# Approximate values from a learned model for real and hypothetical materials

Calculations on ZnCo4Si3 (R3) with ML-r2SCAN yield an optical dielectric constant (imaginary part, 633 nm) of 18.9.
Calculations on BiIr4W (Pnma) with ML-r2SCAN yield an optical dielectric constant (imaginary part, 633 nm) of 32.8.